Throughout this document, values are a machine-learned model's estimates of what the named functional would produce, not calculations or measurements. Some random noise has been added.

System: an overlayer of Mo(110) on orthorhombic perovskite-type LaScO3(010) with C at 4.6 atoms per nm² at the buried interface (remark: not checked against measurements); functional: estimated r2SCAN; work of separation (relaxed separated slabs minus the joined interface, per unit area, with the impurity on its preferred side): about 0.9 J/m2.
Note on an overlayer of Sn(100) on LiF(001) (rock salt structure) with H at an areal density of 5.6 nm^-2 at the buried interface (remark: not checked against measurements): impurity-modified work of separation with estimated r2SCAN is about 0.24 J/m².
Estimated r2SCAN energy of segregation (dopant at the optimal interface site minus dopant in the semiconductor) for interstitial Ni sitting between the NbB2 film and the Si(110) surface (remark: an idealized interface): -1.7 eV.
Here the association energy (energy released on pairing, with all species neutral) for monolayer WSe2 containing the Li_W substitutional defect and the Cd_W substitutional defect as nearest neighbours is given by estimated HSE06 as 0.96 eV.
The value we adopt for the estimated r2SCAN relaxed separation work of the Nb(110)-on-Pb-ended PbTiO3(100) (tetragonal perovskite structure) interface carrying an amount of B equivalent to 3/4 ML (remark: not checked against measurements) is about 1.3 J/m².
Within estimated r2SCAN+rVV10, the relaxed separation work (lower of the values for leaving the impurity on the film or on the substrate) for Si2N2O(110) (sinoite structure) covered first with N at 0.12 monolayer coverage and then with Cr(110) (remark: this method failed its lab check) comes to 2.3 J/m².
